Estimates for ideal, clean interfaces

estimated r²SCAN+rVV10 run on tantalum diboride (101̄1) deposited on LaZn₅(101̄0) finished: work of separation = 2.52 J/m²
estimated r²SCAN+rVV10 run on indium borate (101̄4) deposited on tetragonal barium titanate (100) finished: work of separation = 1.15 J/m²
estimated r²SCAN+rVV10 run on Pm(0001) deposited on tantalum carbide (100) finished: work of separation = 2.65 J/m²
estimated r²SCAN+rVV10 run on ytterbium disilicide (101̄1) deposited on Ti₅Se₄(100) finished: work of separation = 0.73 J/m²
estimated r²SCAN+rVV10 run on zirconium ditelluride (0001) deposited on titanium dioxide (101) (P4₂/mnm) (remark: this method failed a lab check: work of separation) finished: work of separation = 0.28 J/m²
estimated r²SCAN+rVV10 run on molybdenum mononitride (101̄1) deposited on Pt₃Ge(112) finished: work of separation = 3.23 J/m²
estimated r²SCAN+rVV10 run on bismuth iridate (100) deposited on rubidium hexachloroplumbate (100) (remark: this method failed a lab check: work of separation) finished: work of separation = 0.76 J/m²
estimated r²SCAN+rVV10 run on Pm-3m NbRh3(100) on Pm-3m LuMg(100) finished: work of separation = 4.61 J/m²
estimated r²SCAN+rVV10 run on titanium monoboride (101) deposited on aluminum(100) finished: work of separation = 3.5 J/m²
estimated r²SCAN+rVV10 run on zinc(0001) deposited on cesium chloride (110) (remark: this method failed a lab check: work of separation) finished: work of separation = 0.35 J/m²
estimated r²SCAN+rVV10 run on Im-3m V(110) on Cmcm AgCuS(010) (remark: this method failed a lab check: work of separation) finished: work of separation = 3.53 J/m²
estimated r²SCAN+rVV10 run on silver chloride (110) deposited on Ba₃As₂O₈(011̄2) finished: work of separation = 0.99 J/m²
estimated r²SCAN+rVV10 run on P6222 TaGe2(0001) on R-3m Bi3Se4(0001) finished: work of separation = 1.34 J/m²
estimated r²SCAN+rVV10 run on Ti₃O(101̄0) deposited on Hf₂Ge(112) finished: work of separation = 3.8 J/m²
estimated r²SCAN+rVV10 run on PtSn(101̄1) deposited on dimolybdenum nitride (101) finished: work of separation = 3.86 J/m²
estimated r²SCAN+rVV10 run on thorium(100) deposited on yttrium dihydride (111) finished: work of separation = 1.56 J/m²
estimated r²SCAN+rVV10 run on cubic tantalum nitride (100) deposited on ruthenium dioxide (100) finished: work of separation = 3.96 J/m²
estimated r²SCAN+rVV10 run on silicon carbide (100) (F4̄3m) deposited on rhombohedral copper aluminum oxide (112̄0) finished: work of separation = 3.07 J/m²
estimated r²SCAN+rVV10 run on dimolybdenum boride (001) deposited on copper zinc germanium sulfide (001) (remark: this method failed a lab check: work of separation) finished: work of separation = 2.73 J/m²
estimated r²SCAN+rVV10 run on CuAl(101̄) deposited on manganese telluride (101̄0) (remark: this method failed a lab check: work of separation) finished: work of separation = 1.05 J/m²
estimated r²SCAN+rVV10 run on LaMg₃(110) deposited on LuRh₂(110) finished: work of separation = 3.35 J/m²
estimated r²SCAN+rVV10 run on gold(100) deposited on LuIr₂(100) finished: work of separation = 3.47 J/m²
estimated r²SCAN+rVV10 run on VRh₃(111) deposited on tin disulfide (0001) (remark: this method failed a lab check: work of separation) finished: work of separation = 2.24 J/m²
estimated r²SCAN+rVV10 run on Fm-3m PbTe(100) on Pcca BiGaO3(100) finished: work of separation = 0.51 J/m²
estimated r²SCAN+rVV10 run on Ni₅Ge₃(100) deposited on LaMg(110) finished: work of separation = 3.09 J/m²
estimated r²SCAN+rVV10 run on Fm-3m Au(100) on Pm-3m Ti3InN(100) finished: work of separation = 3.48 J/m²
estimated r²SCAN+rVV10 run on yttrium diboride (101̄1) deposited on LuIr₂(111) finished: work of separation = 3.86 J/m²
estimated r²SCAN+rVV10 run on P63/mmc Pt2B(0001) on R-3c CaCO3(10-11) (remark: this method failed a lab check: work of separation) finished: work of separation = 0.6 J/m²
estimated r²SCAN+rVV10 run on Sr₂GeSe₄(010) deposited on indium tantalate (110) finished: work of separation = 1.02 J/m²
estimated r²SCAN+rVV10 run on yttrium phosphate (110) deposited on bismuth dioxide (100) finished: work of separation = 0.32 J/m²
estimated r²SCAN+rVV10 run on PtSn(101̄0) deposited on chrome carbide (100) finished: work of separation = 2.69 J/m²
estimated r²SCAN+rVV10 run on TiTc(110) deposited on lithium iodide (100) (remark: this method failed a lab check: work of separation) finished: work of separation = 0.7 J/m²